Estimates, from a fitted model

Subject: PICl8 ML-estimated static dielectric constant
Hi, the value is 7.2.